At the ML-r2SCAN level, cubic LiTaGePd2 (Fm-3m) shows a predicted electronic band gap of 0.00 eV.
At the ML-r2SCAN level, monoclinic CuB2AsPtRh4 (P2/m) shows a predicted electronic band gap of 0.00 eV.
At the ML-r2SCAN level, cubic NiMgPt (F-43m) shows a plasma frequency of 5.04 eV.
According to ML-r2SCAN, tetragonal ZnGa2TiN4 (I-42m) (temperature: 300) has an isotopically pure average lattice thermal conductivity at 300 K (r2SCAN, BTE) of 67 W m-1 K-1.
At the ML-r2SCAN level, orthorhombic KMg4In5 (Ama2) shows a plasma frequency of 4.98 eV.
At the ML-r2SCAN+rVV10 with HSE06 band edges level, Sr (001) in contact with Li-terminated LiAlO2 (101) shows an E_c − E_F at the interface of 0.85 eV.
At the ML-r2SCAN+rVV10 level, amorphous In57Cu26Ga10Sn7 oxide (remark: a learned potential made the glass) shows a modulus of elasticity of 105 GPa.
At the ML-r2SCAN+rVV10 level, a film of TiO2 (112) [I4_1/amd] on MnO2 (100) (remark: this method failed a lab check) shows a work of separation of 2.26 J/m².
At the ML-r2SCAN+U+rVV10 level, NaGdSn16Ge14O48 (R3) shows a G of 28.5 GPa.
According to ML-r2SCAN+rVV10, a film of RbHoO2 (10-14) on SiO2 (100) [P4_2/mnm] (remark: this method failed a lab check) has a work of separation of 0.87 J/m².
At the ML-r2SCAN level, the (Cs_Be + Be_Cs) defect complex in tetragonal Cs2BeO2 (I4/mmm) (charge: 0) shows a formation energy of a pair of neighbouring anti-site defects of 3.67 eV.
According to ML-r2SCAN+rVV10, a-Te-Ga-In (26 at.% Ga and 6 at.% In, balance Te) (remark: a learned potential made the glass) has a formation energy of -0.21 eV atom⁻¹.
According to ML-r2SCAN+rVV10, a neutral Sb vacancy in Ca2InSbO6 (P21/c) (Sb-rich) has a ΔE_f of 11.83 eV.
At the ML-RPBE level, a (119) slab of orthorhombic Ni8Au7In3 (Amm2) shows a hydrogen adsorption energy calculated with the RPBE functional of -0.34 eV.
At the ML-r2SCAN level, Li3SBr (Pm-3m) shows an electronic contribution to the dielectric constant from r2SCAN of 3.74.
At the ML-HSE06 level, CuGaCr4S8 (F-43m) shows an ion-clamped dielectric constant of 8.2.
According to ML-r2SCAN+rVV10, Au (111) in contact with TiN (001) (remark: this method failed a lab check) has a work of separation of 1.74 J/m².
According to ML-r2SCAN, rhombohedral Zr2Zn17 (R-3m) has a predicted electronic band gap of 0.00 eV.
At the ML-HSE06 level, a (10-11) slab of rhombohedral CaSiO3 (R-3c) (from the bulk band edges) shows an IP of 7.36 eV.
At the ML-r2SCAN+rVV10 with HSE06 band edges level, P63/mmc MgMoN2(0001) on P42/mnm MgF2(110), fit 2 shows a valence band lineup (MgMoN2 measured from MgF2) of 7.04 eV.
At the ML model of the study of a defect (r2SCAN, against HSE06's band edges) level, an O-on-Ti antisite defect (OTi) in tetragonal Mn4Zr3TiO12 (I4mm) (remark: further charges may be stable) shows a formation energy of the defect with the Fermi level at mid-gap, under growth conditions that favour it of 3.38 eV.
At the ML-r2SCAN+rVV10 with HSE06 band edges level, Pb (111) in contact with Li2SiO3 (100) shows an E_c − E_F at the interface of 3.55 eV.
According to ML-HSE06, HfO2Br (Cmcm) has an ion-clamped dielectric constant of 4.40.
According to ML-r2SCAN, triclinic FrIO3 (P1) (remark: without LO-TO splitting) has a highest Γ-point phonon frequency of 790 cm⁻¹.
At the ML-r2SCAN level, Zr3Sn deposited on Al2O3 (remark: a learned potential made the glass; this method failed a lab check) shows an effective gate work function φ_m,eff of 3.76 eV.
At the ML-r2SCAN level, trigonal Mg2Ta2V2O9 (P-3c1) shows an electron effective mass m* of 4.3 m_e.
According to ML-r2SCAN, the (100) surface of La3Sc9Ga40Pd4 (Pmmm) has an electron work function of 4.13 eV.
According to ML-r2SCAN+rVV10, 1L-PtTe2 on a W (100) electrode has a rigid work of separation of 3.24 J/m².
According to ML-r2SCAN, BiScTeO6 (P-31c) has an isotopically pure average lattice thermal conductivity at 300 K (r2SCAN, BTE) of 3.7 W m-1 K-1.
According to ML-r2SCAN, trigonal Co6ZnGa5 (P-3m1) has a plasma frequency of 3.80 eV.
At the ML-r2SCAN level, a (10-11) slab of trigonal SmHf2C3 (P-3m1) shows an electron work function of 2.96 eV.
According to ML-r2SCAN with HSE06 band edges, Nb3Ir/CdTe (110) (remark: this method failed a lab check) has an E_c − E_F at the interface of -0.02 eV.